Estimated by a model fitted to DFT

Crystal; Symmetry; System; Theory; Result
monoclinic hafnia; P21/c, #14; N_i–V_Hf center; ML-estimated HSE06 hybrid DFT; pairing energy for neutral pair from neutral constituents (positive if bound) 4.99 eV
β-silicon carbide; -; Be_Si–B_C center; ML-predicted HSE06 hybrid DFT; pairing energy for neutral pair from neutral constituents (positive if bound) 1.7 eV
alpha-quartz silica; P3221, #154; Nb_Si–Fe_Si center; surrogate HSE06 hybrid DFT; pairing energy for (Fe_Si–Nb_Si)^+1 formed from Fe_Si^0 + Nb_Si^+1 (positive if bound) 0.37 eV
silicon-I; -; S_Si–B_Si center; ML-estimated HSE06 hybrid DFT; pairing energy for neutral pair from neutral constituents (positive if bound) 1.4 eV